Values estimated by a neural network for possibly hypothetical materials (not calculations):

According to ML-r2SCAN+rVV10, In$_{3}$Te$_{2}$Se$_{2}$ in C2/m has a formation energy of -0.51 eV/atom.
At the ML-PBEsol level, Hf4Ca3N in P6322 shows a formation energy of -0.32 eV/atom.
At the ML-r2SCAN level, the Ti-Mn-Cu-Ru compound Ti$_{16}$MnCu$_{3}$Ru$_{4}$ in Fm$\bar{3}$m shows a formation energy of -0.27 eV/atom.
At the ML-r2SCAN+U level, double perovskite Tb$_{2}$NiMnO$_{6}$ shows a formation energy of -2.90 eV/atom.